Estimates, from a fitted model

# ML-estimated band gap energy [eV]; ML-estimated point of fusion [kelvin]
Bi2O7Pb2 = 1.81 1281
MgCd2N2 = 1.09 1353
BCuSe2 = 3.01 1201
LaAgZn0.99Cd0.01Sb2 = 0.20 1268
FK3O4Te = 4.33 1180
Sr1.9Ca0.1BaTeO6 = 4.09 2189
EuHfS3 = 1.22 1842
Na2Zn0.9Mg0.1Ge2S6 = 3.04 930
AlAsTeZn (space group R3m) = 2.16 1571
CdGe2OS6Sr2 = 3.22 1269
BaLaO2I = 4.54 1897
Sr3Sb = 0.55 1438
Na2AgSb0.98Pr0.02S3 = 2.14 801
CuCl1.92F0.08 = 2.33 591
Ga0.75B0.25N = 3.99 1946
Ca2ErO6Ta (space group Fm-3m) = 4.62 2668
Sr1.8Ca0.2PtO8H8 (space group P2_1/c) = 3.06 865
Hg2LuRbS4 = 2.60 1186
AgBiFe2O5 = 1.85 1357
MgSnP2 = 1.92 1190
CuGa0.56In0.44Se2 = 1.30 1249
As6Dy2P2Zn9 = 0.71 1458
B66Eu = 1.18 2359
ZnSiSrO4 = 5.81 1758
Hf0.95Ga0.05SiTe4 = 0.79 1225
KB(ClO3)4 = 7.21 414
Ba0.05Se2Fe0.95 = 0.87 1291
K2P2Sc2Se6 = 1.69 1118
ORuS = 1.48 1713
AsCaO2Ta = 0.90 1933
IrK2Se3 = 1.09 1088
Cs2S3Sn (space group C2/m) = 3.03 978